Neither calculated nor measured, every value below is a machine-learned model's estimate of what the named method would find. Some random noise has been added.

For a vacancy of Al next to Ge on Al's site in zinc-blende AlAs (F-43m), ML-predicted HSE gives the binding energy Eb for neutral defects (positive = bound) as about 1.99 eV.
This section concerns an interstitial Ru atom paired with a substitutional Sr impurity in Ge, whose pairing energy for neutral pair from neutral constituents (> 0 is attractive) in ML-predicted HSE is 2.1 eV.
Estimated interstitial-to-cluster binding energy for a monovacancy with four Si substituted in its first shell in germanium after capturing interstitial Mo (remark: all defects neutral) (ML-predicted HSE): 3.7 eV.
The value we adopt for the ML-predicted HSE total neutral-cluster binding energy of a complex of one vacancy and three B and one Bi on adjoining lattice sites in diamond cubic Si is 4.0 eV.
Note that the ML-predicted r²SCAN interface segregation energy for S on a host lattice site at the plane of contact between ErAs (rock salt) and Ge(110) (remark: an idealized interface) is -3.9 eV.
Estimated interfacial work of separation for K(110) on FeB-structured TiSi(001) with C at a dose of 6.4e14 cm^-2 between them (remark: this method has passed no lab check, and failed one on pairs that react) (ML-predicted r2SCAN+rVV10): about 1.1 J m-2.
